Estimated by a model fitted to DFT

formula	space group	system	method	remark	result
bixbyite Sc2O3	-	Ta_Sc substitution paired with a H atom at an interstitial site	ML-predicted HSE06	-	binding energy (positive if they attract) (Ta_Sc(+2) + H_i(+1) → Ta_Sc–H_i(+3)) -0.39 eV
α-Al2O3	-	Ta_Al substitution paired with tantalum substituting for aluminum	ML-estimated HSE06	shallow levels aren't counted	transition level above valence band (-1/-2) 7.26 eV
SiC	-	substitutional O on the C sublattice diffusing with a C vacancy carrying total charge -2, 4H	ML-predicted r2SCAN	-	migration energy 3.89 eV
hexagonal La2O3	-	N_O substitution next to Se at an O site	ML-estimated HSE06	-	binding energy (positive if they attract) (N_O(+3) + Se_O(0) → N_O–Se_O(+3)) 1.4 eV
polar orthorhombic HfO2	-	substitutional N on the O sublattice diffusing with a O vacancy in charge state -1	estimated HSE06	-	diffusion barrier 2.99 eV
wurtzite GaN	P63mc	C on N's site next to Sr on Ga's site	estimated HSE06	-	fixed-charge binding energy (q = -1) 0.46 eV
diamond cubic Si	Fd-3m	interstitial Mn next to the Mn_i defect	ML-predicted HSE06	shallow levels aren't counted	+1/0 level, VBM-referenced 0.87 eV
wurtzite ZnO	-	hafnium replacing a zinc atom paired with a chromium interstitial	estimated HSE06	-	binding energy (positive if they attract) (Hf_Zn(+2) + Cr_i(+3) → Hf_Zn–Cr_i(+5)) -2.26 eV
α-quartz SiO2	P3221	interstitial Li next to an O interstitial	surrogate HSE06	shallow levels aren't counted	+1/0 level below the conduction band minimum 5.08 eV
baddeleyite (ZrO2)	-	Sr_Zr-N_i pair	estimated HSE06	shallow levels aren't counted	-1/-3 level below the conduction band minimum 2.15 eV
CdTe	F-43m	In_int in charge state +1, zinc-blende	ML-HSE06	-	rate-limiting migration barrier 0.89 eV
anatase (TiO2)	-	substitutional S on the O site in the first coordination shell of the O monovacancy	ML-estimated HSE06	-	pair binding energy at total charge +8 -0.49 eV
β-Ga2O3	-	F on O's site next to interstitial Li	ML-estimated HSE06	-	binding energy (positive if they attract) (Fermi level at the host's own trapped hole's level) -0.39 eV
ZB GaAs	-	first-neighbour pair formed by the C_i defect and Ga on the As sublattice	ML-HSE06	shallow levels aren't counted	+2/+1 thermodynamic level below the CBM 1.28 eV
rutile GeO2	-	Ge_O substitution beside Ca substituting for Ge	ML-HSE06	shallow levels aren't counted	ε(+5/+4) referenced to the valence band edge 0.18 eV
SnO2	P42/mnm	Pd migration by the interstitial mechanism, rutile, charge +1	ML-estimated r2SCAN	-	hopping barrier for long-range diffusion 0.32 eV
Hf0.5Zr0.5O2 in hafnia's polar orthorhombic form, with Hf and Zr in alternate (001) planes	-	complex of one Ta atom in place of a host Hf atom and a single Ge atom replacing Hf at nearest-neighbour separation	estimated HSE06	-	binding energy (positive if they attract) (Ge_Hf(-2) + Ta_Hf(-3) → Ge_Hf–Ta_Hf(-5)) -0.51 eV
C	Fd-3m	O atom at an interstitial site carrying total charge +2, diamond-cubic	estimated r2SCAN	-	migration barrier 3.94 eV
orthorhombic Si2N2O	-	Cl_N-V_Si pair	ML-HSE06	shallow levels aren't counted	transition level below conduction band (+1/0) 4.31 eV
MgO	Fm-3m	substitutional lithium on the magnesium sublattice beside a C_O substitution	estimated HSE06	shallow levels aren't counted	+1/0 ionization level above the VBM 2.9 eV
CoSi2	Fm-3m	vacancy-mediated As_Co (V_Co partner), fluorite-type	estimated r2SCAN	-	migration barrier 2.88 eV
zinc-blende InP	F-43m	Lu-on-In substitution and O substituting for P on neighbouring sites	surrogate HSE06	shallow levels aren't counted	distance of the +1/0 level below the conduction band 0.26 eV
ZnS	-	+3 state of interstitially diffusing Cl, zinc-blende	surrogate r2SCAN	-	hopping barrier for long-range diffusion 1.27 eV